Machine-learning estimates, not calculations

{"formula": "ferroelectric orthorhombic HfO2", "case": "nearest-neighbour configuration of C substituting for Hf and Si at a site normally held by Hf", "xc": "ML-predicted HSE06", "binding energy of the neutral pair [eV]": 1.23}
{"formula": "crystalline InGaZnO4, with Ga and Zn ordered in rows", "case": "Na replacing a Zn atom next to an Y_In substitution", "xc": "estimated HSE06", "binding energy of the -1 complex [eV]": 0.02}
{"formula": "HfZrO4", "sg": "Pc", "case": "Ti_Zr-Y_Zr complex, an ordered alloy", "xc": "estimated HSE06", "fixed-charge binding energy (q = 0) [eV]": 0.26}
{"formula": "wurtzite BeO", "case": "nearest-neighbor pair of a Mo atom occupying a Be site and Hf replacing a Be atom", "xc": "ML-predicted HSE06", "association energy for Hf_Be(+2) + Mo_Be(0) → Hf_Be–Mo_Be(+2) [eV]": 0.64}